We take the ML-estimated linear thermal expansion coefficient of Cr$_{0.77}$Ga$_{1.23}$O$_3$ to be 8.1 10⁻⁶/K.

In Fe$_2$N$_{0.721}$C$_{0.1113}$Ti$_{0.0477}$, ML-estimated linear thermal expansion coefficient is 13.1 ×10⁻⁶ K⁻¹.